Estimates from a network trained on simulations.

Calculations on SrCu9As4 [I4/mcm] with ML-DFT-r2SCAN yield an unscreened plasma frequency of 2.9 eV.
With ML-DFT-r2SCAN, we obtain for TiV2RhO [P4/mmm] an unscreened plasma frequency of 2.8 eV.
With ML-DFT-r2SCAN, we obtain for Li2ZnGe [P63/mmc] an unscreened plasma frequency of 2.5 eV.
Calculations on ScTa2Al4 [I4/mmm] with ML-DFT-r2SCAN yield a plasma energy ħω_p (r2SCAN) of 3.8 eV.
Calculations on Ba2MgBi6 [C2/m] with ML-r2SCAN+rVV10 yield an unscreened plasma frequency of 3.2 eV.
Calculations on Ag2Co2Cl7 [I41/amd] with ML-r2SCAN+U yield an unscreened plasma frequency of 0.8 eV.
Calculations on Zr2TaPd [P4/mmm] with ML-DFT-r2SCAN yield an unscreened plasma frequency of 4.8 eV.
Calculations on Mg8Ge3B24Ir [P4mm] with ML-DFT-r2SCAN yield an unscreened plasma frequency of 3.4 eV.
Calculations on VCrPd14 [P-1] with ML-DFT-r2SCAN yield an unscreened plasma frequency of 3.3 eV.
With ML-DFT-r2SCAN, we obtain for EuIr10In [Pmmm] an unscreened plasma frequency of 4.1 eV.
Calculations on YP [P-6m2] with ML-r2SCAN, from the Fermi surface yield an average plasma frequency of 1.5 eV.
Calculations on ordered CuSi2.25Ge0.75Mo0.5W1.5 [C2/m] with ML-DFT-r2SCAN yield an unscreened plasma frequency of 2.4 eV.